amorphous antimony-tellurium-selenium (3 at.% Sb, 45 at.% Te and 52 at.% Se) | ML-r²SCAN+rVV10 (remark: a learned potential made the glass) | density (d): 5.13 g/cm^3